Rough figures, taken from calculations and perturbed at random

Calculations on the Ga_Si-H_i pair in α-quartz SiO2 with approximate HSE06 yield a (+1/0) level measured from the valence band maximum of -0.27 eV. Calculations on the P interstitial with charge -1 in θ-Al2O3 with approximate r2SCAN (remark: The lowest form's or the saddle's largest moves, in the smaller cell and then in HSE06, add up to over 0.8 Å, so HSE06's value is less sure) yield a migration energy (along [0 1 0]) of 0.09 eV. Calculations on a nearest-neighbor pair of substitutional La on the Zr sublattice and La on the Hf site in HfZrO4 in Pc (an ordered alloy) with approximate HSE06 (remark: the host may rearrange around La_Hf–La_Zr(+1)) yield a E_C − ε(+1/0) of 4.84 eV. With approximate HSE06, we obtain for the 1NN complex of a vacant Zn site with N substituting for O in InGaZnO4 in P2/m (an ordered alloy) (remark: N_O–v_Zn can rearrange into a lower defect) a fixed-charge binding energy for N_O(0) + v_Zn(-2) → N_O–v_Zn(-2) of 0.17 eV. Calculations on the C_O-Lu_Hf pair in monoclinic HfO2 with approximate HSE06 yield an association energy for C_O(+3) + Lu_Hf(-1) → C_O–Lu_Hf(+2) of 1.4 eV. Calculations on a nearest-neighbor pair of the C vacancy and Mg on the Si site in 4H-SiC in P63mc with approximate HSE06 yield a position of the 0/-1 level above the VBM of 1.56 eV. With approximate HSE06, we obtain for the N_O-Si_Y pair in C-type Y2O3 a binding energy associated with N_O(0) + Si_Y(+1) → N_O–Si_Y(+1) of 0.56 eV. With approximate HSE06, we obtain for the Mg_Al-Zr_Al pair in w-AlN a binding energy (positive if they attract) (Mg_Al(-1) + Zr_Al(+1) → Mg_Al–Zr_Al(0)) of 0.3 eV. With approximate HSE06, we obtain for Si at a site normally held by Hf with substitutional N on the O site as its nearest neighbour in hafnon (HfSiO4) a +1/0 level relative to the VBM of 2.09 eV. Calculations on the Zn_In-Zr_In complex in bixbyite In2O3 with approximate HSE06 yield a charge-neutral pair binding energy of 2.46 eV. With approximate HSE06, we obtain for Sb at a site normally held by Si and substitutional As on the Si site on neighbouring sites in silicon a binding energy of the +2 complex of -0.75 eV. Calculations on substitutional F on the N site paired with the B-on-Ga substitution at nearest-neighbour distance in wurtzite GaN with approximate HSE06 yield a ε(+2/0) referenced to the valence band edge of 2.66 eV.